Values estimated by a neural network for real and hypothetical materials (not simulated directly):

Crystal	Method	Remark	Result
amorphous Zn0.6Ho0.4O1.2 on GaN	ML-r2SCAN with hybrid band edges	a learned potential made the glass; this method failed a lab check; 4f levels left out	Ec(Zn0.6Ho0.4O1.2) - Ec(GaN) 0.12 eV
a-Y0.7Hf0.3ON0.43/GaN gate stack	ML-r2SCAN with hybrid band edges	a learned potential made the glass; this method failed a lab check	Ec(Y0.7Hf0.3O1N0.43) - Ec(GaN) 1.08 eV